Surrogate-model predictions

zinc-blende CdTe, single P atom replacing Te paired with one Ag atom in place of a host Cd atom at nearest-neighbour distance | surrogate HSE06 (remark: shallow levels aren't counted) | position of the -1/-2 level above the VBM: 0.59 eV
zinc telluride (ZnTe) (No. 216), defect pair of vanadium at an interstitial site and beryllium at an interstitial site | surrogate HSE06 (remark: shallow levels aren't counted) | charge-state transition level (+1/0) referenced to the VBM: 1.82 eV
beta-Si3N4 (P63/m), interstitial C atom adjacent to one B atom in place of a host Si atom | surrogate HSE06 (remark: shallow levels aren't counted) | thermodynamic +1/0 level above the valence band: 2.24 eV
wurtzite ZnO, interstitial N atom directly beside a single Mg atom replacing Zn | ML-predicted HSE06 (remark: shallow levels aren't counted) | transition level for +1/0 relative to the VBM: 1.04 eV
4H-SiC, Cl on C's site next to interstitial K | ML-HSE06 (remark: shallow levels aren't counted) | ε(+2/+1) − E_V: 2.03 eV
zinc-blende GaAs, nearest-neighbor pair of Ca in place of one Ga atom and substitutional Be on the Ga sublattice | ML-HSE06 (remark: shallow levels aren't counted) | -1/-2 level, VBM-referenced: 0.27 eV
α-Al2O3, Mn_Al-Zr_Al complex | ML-estimated HSE06 (remark: shallow levels aren't counted) | +1/0 level relative to the VBM: 2.91 eV
C (Fd-3m), Be_C-Sr_C complex | ML-estimated HSE06 (remark: shallow levels aren't counted) | ε(0/-1) above the valence band maximum: 2.3 eV
hexagonal La2O3 (P-3m1), 1NN complex of an interstitial Li atom with the Cu_i defect | estimated HSE06 (remark: shallow levels aren't counted) | transition level above valence band (0/-2): 5.18 eV
zircon, ZrSiO4, B_Zr-Ni_i pair | surrogate HSE06 (remark: shallow levels aren't counted) | transition level for +3/+2 relative to the VBM: 0.23 eV
2H-AlN, nearest-neighbour pair of the Mg_Al substitutional defect and one Cd atom in place of a host Al atom | estimated HSE06 (remark: shallow levels aren't counted) | -1/-2 level relative to the VBM: 1.72 eV
2H-WSe2 (P63/mmc), complex of Al at a W site and a Mo_W substitution | ML-HSE06 (remark: shallow levels aren't counted) | location of ε(-1/-2) above the valence band edge: 0.59 eV
rutile SnO2, one Co atom in an interstitial position adjacent to a single Li interstitial | estimated HSE06 (remark: shallow levels aren't counted) | +4/+3 level, VBM-referenced: 0.25 eV
β-Ga2O3, nearest-neighbour pair of substitutional Te on the O site and a single N atom replacing O | estimated HSE06 (remark: shallow levels aren't counted) | ε(+3/+2) above the valence band maximum: 1.47 eV
monoclinic HfO2, Y_Hf-K_i pair | ML-predicted HSE06 (remark: shallow levels aren't counted) | transition level for 0/-2 relative to the VBM: 5.68 eV
diamond cubic Si, complex of phosphorus replacing a silicon atom and palladium replacing a silicon atom | ML-estimated HSE06 (remark: shallow levels aren't counted) | thermodynamic +1/0 level above the valence band: 0.55 eV
CuAu-I ordered InGaAs2 (P-4m2), Cu_Ga-Mo_In complex, an ordered alloy | ML-estimated HSE06 (remark: shallow levels aren't counted) | position of the 0/-1 level above the VBM: 0.14 eV
rock-salt MgO, C at a site normally held by O in the first coordination shell of Li on the Mg sublattice | ML-predicted HSE06 (remark: shallow levels aren't counted) | transition level above valence band (+5/+3): 1.3 eV
bixbyite In2O3, Ga_O-Zn_In pair | ML-HSE06 (remark: shallow levels aren't counted) | transition level above valence band (+2/0): 2.46 eV
zinc-blende InP, Cd_In-F_P pair | ML-predicted HSE06 (remark: shallow levels aren't counted) | +1/-1 charge-state transition energy above the VBM: 1.31 eV
bulk hexagonal BN, Ga_B-Si_N pair | ML-HSE06 (remark: shallow levels aren't counted) | +4/+3 thermodynamic level (from VBM): 0.14 eV
CaF2 (Fm-3m), nearest-neighbour pair of Sc substituting for Ca and substitutional Na on the Ca site | ML-estimated HSE06 (remark: shallow levels aren't counted) | +1/0 level, VBM-referenced: 0.88 eV
HfZrO4 (Pc), nearest-neighbour configuration of substitutional Hf on the Zr site and substitutional Ge on the Hf site, an ordered alloy | surrogate HSE06 (remark: shallow levels aren't counted) | transition level above valence band (0/-2): 4.19 eV
SiGe, ordered as zinc blende (the real alloy is random), N in place of one Ge atom next to the Ge vacancy | ML-predicted HSE06 (remark: shallow levels aren't counted) | ε(-1/-2) − E_V: 0.89 eV
anatase TiO2 (I41/amd), Si on O's site next to interstitial H | surrogate HSE06 (remark: shallow levels aren't counted) | transition level for +5/+3 relative to the VBM: 2.82 eV
antiferrodistortive SrTiO3, Ag substituting for Ti immediately neighbouring substitutional Fe on the Ti site | surrogate HSE06 (remark: shallow levels aren't counted) | (-4/-5) level measured from the valence band maximum: 3.31 eV
zinc-blende GaP (F-43m), As on Ga's site next to Se on P's site | ML-estimated HSE06 (remark: shallow levels aren't counted) | +3/+2 charge-state transition energy above the VBM: 0.05 eV
baddeleyite (ZrO2), substitutional Be on the Zr site and one O atom in an interstitial position side by side | ML-estimated HSE06 (remark: shallow levels aren't counted) | ε(+1/0) referenced to the valence band edge: 1.09 eV
wurtzite GaN (P63mc), substitutional Sr on the Ga site with O substituting for N as its nearest neighbour | ML-estimated HSE06 (remark: shallow levels aren't counted) | transition level above valence band (+1/0): 0.23 eV
fluorite CeO2, complex of a C atom occupying a Ce site and a missing Ce atom | surrogate HSE06 (remark: shallow levels aren't counted) | transition level above valence band (+2/+1): 0.71 eV
InGaZnO4 (P2/m), one Ba atom in place of a host Ga atom directly beside S substituting for O, an ordered alloy | surrogate HSE06 (remark: shallow levels aren't counted) | +1/-1 ionization level above the VBM: 1.75 eV
alpha-quartz SiO2, substitutional Hf on the Si sublattice paired with a Si_i interstitial | ML-predicted HSE06 (remark: shallow levels aren't counted) | transition level above valence band (+2/+1): 4.15 eV